Surrogate-model predictions

estimated r2SCAN+rVV10 run on Ce(111) on TiC(001) (rock salt structure) (remark: this method has passed no lab check, and failed one on pairs that react) finished: ideal work of separation (W_sep) = 2.63 J/m²
estimated r2SCAN+rVV10 run on CaTiO3(001) (orthorhombic perovskite type) covered by CoAl(110) (remark: this method failed a lab check: a work of adhesion's change between two substrates) finished: ideal work of separation (W_sep) = 1.09 J/m²
estimated r2SCAN+rVV10 run on MoGe2(001)/Rb2PtCl6(111) junction (remark: this method failed a lab check: work of separation) finished: separation work = 0.95 J/m²
estimated r2SCAN+rVV10 run on Pt3Si(11-1)/NaRhO2(0001) junction (remark: this method failed a lab check: work of separation) finished: separation work = 1.22 J/m²
estimated r2SCAN+rVV10 run on CoSi2(111)/GaP(110) junction (remark: this method failed a lab check: work of separation) finished: separation work = 1.45 J/m²
estimated r2SCAN+rVV10 run on Pnma TiB(001) on Fm-3m PbS(100) (remark: this method failed a lab check: work of separation) finished: separation work = 2.78 J/m²
estimated r2SCAN+rVV10 run on Fd-3m ZrMo2(111) on R-3m Ti5Al2C3(0001) finished: separation work = 5.29 J/m²
estimated r2SCAN+rVV10 run on Cmcm NiB(010) on Fm-3m LaSb(100) finished: separation work = 1.71 J/m²
estimated r2SCAN+rVV10 run on Sr2NBr(10-14)/tetragonal BaTiO3(210) junction finished: separation work = 2.23 J/m²
estimated r2SCAN+rVV10 run on LuRh2(110)/ScAlO3(001) junction (remark: this method failed a lab check: work of separation) finished: separation work = 2.05 J/m²
estimated r2SCAN+rVV10 run on RuGa2(001)/PbI2(0001) junction finished: separation work = 0.62 J/m²
estimated r2SCAN+rVV10 run on Ni3P(110)/YP(100) junction finished: separation work = 1.94 J/m²
estimated r2SCAN+rVV10 run on Bi2SiO5(100)/LuN(100) junction finished: separation work = 1.72 J/m²
estimated r2SCAN+rVV10 run on Ti5Si3(10-11)/fcc Co(111) junction finished: separation work = 4.09 J/m²
estimated r2SCAN+rVV10 run on P63/mmc AgCoO2(10-10) on I-42d AgAlSe2(101) finished: separation work = 1.22 J/m²
estimated r2SCAN+rVV10 run on Cmcm TaB(010) on Imma Ca3GeO(121) (remark: this method failed a lab check: work of separation) finished: separation work = 1.59 J/m²